Surrogate-model predictions for possibly hypothetical materials:

ML-r²SCAN+rVV10 run on cubic strontium titanate (100) on top of rhombohedral gallium oxide (0001) (remark: this method failed a lab check) finished: W_sep = 1.89 J m-2
ML-r2SCAN meta-GGA run on (021)-oriented TcBa2NaN4 surface (space group Pmmn, No. 59) finished: IP = 2.71 eV
ML-r²SCAN+rVV10 run on amorphous Ge58Nb35Ti7 oxide (remark: a learned potential made the glass) finished: volumetric mass density = 3.84 g/cm^3
ML-r2SCAN meta-GGA run on crystalline WZr/a-ZrO2 (remark: a learned potential made the glass) finished: work of adhesion W_ad for rigid separation = 4.07 J m-2